Properties predicted by machine learning for possibly hypothetical materials (not first-principles results).

With ML-r2SCAN, with HSE06's ε∞, we obtain for Y3LuIn4S12 (Pnma) a static dielectric constant κ of 20.